Neural-network predictions for materials that may not exist (not first-principles results)

We ran ML-r2SCAN+rVV10 with HSE06 band edges on monolayer MoS2 on PtTe (remark: this method failed a lab check) and found that its n-type Schottky barrier is 0.7 eV.